{"compound": "Y₂ZrO₅", "space_group": "Pnma", "system": "(100) surface", "method": "ML-r2SCAN", "valence band maximum below the vacuum level [eV]": 6.0}
{"compound": "Cu₂Hg₂O₅", "space_group": "P4/mmm", "method": "ML-r²SCAN+rVV10", "shear modulus μ [GPa]": 19}
{"compound": "amorphous In-Si-Te-As (17 at.% Si, 10 at.% Te and 9 at.% As, balance In)", "method": "ML-r²SCAN with HSE06's shift", "remark": "a learned potential made the glass; this method failed a lab check", "predicted Tauc band gap [eV]": 0.4}
{"compound": "Sr₂YF₇", "space_group": "Cm", "system": "temp. 300 K", "method": "ML-r2SCAN", "κL (isotopically pure) [W/m·K]": 2.1}
{"compound": "NaAsSb₂O₇", "space_group": "P1", "method": "ML-HSE06, on the structure from r²SCAN", "high-frequency dielectric constant (HSE06)": 3.4}
{"compound": "amorphous Si₁₅Al₁₅Ti₆.₆O₅₈.₃N₅.₁", "method": "ML-r2SCAN", "remark": "a learned potential made the glass", "predicted gap with tail states [eV]": 2.6}
{"compound": "SrMn₂P₂", "space_group": "I4/mmm", "system": "(001) surface", "method": "ML-r2SCAN", "valence band maximum below the vacuum level [eV]": 1.5}
{"compound": "titanium ditelluride contact to ML WSSe (S side down)", "method": "ML-r²SCAN+rVV10 with HSE06 band edges", "remark": "this method failed a lab check", "Schottky barrier to the conduction band [eV]": 1.0}
{"compound": "amorphous Si72Ta28 oxide", "method": "ML-r²SCAN+rVV10", "remark": "a learned potential made the glass", "Young's modulus [GPa]": 68}
{"compound": "monolayer InSe on 1T-TaSe2", "method": "ML-r²SCAN+rVV10", "ideal work of separation (unrelaxed) [J/m^2]": 0.2}
{"compound": "Ag₂SbBS₄", "space_group": "Pmn2₁", "system": "Sb–B exchange defect, charge: 0", "method": "ML-r²SCAN+rVV10", "energy cost of swapping two nearby atoms [eV]": 1.8}
{"compound": "Mn3Fe16Ag4Sn5", "space_group": "I4mm", "method": "ML-r2SCAN", "predicted band-gap energy [eV]": 0.0}
{"compound": "amorphous Hf58Zr17Al13Y12 oxynitride with 28% N", "method": "ML-r²SCAN with HSE06's shift", "remark": "a learned potential made the glass; this method failed a lab check", "predicted Tauc band gap [eV]": 3.7}
{"compound": "Mg₅MnSb₄", "space_group": "P3m1", "method": "ML-HSE06", "predicted band-gap energy [eV]": 0.7}
{"compound": "SrCaTe₂", "space_group": "P4/mmm", "system": "neutral Te-site vacancy, Te-rich growth conditions", "method": "ML-r2SCAN", "defect formation energy [eV]": 4.6}
{"compound": "CsCaGaF₆", "space_group": "P-31c", "method": "ML-r2SCAN", "electron effective mass m* [m0]": 0.6}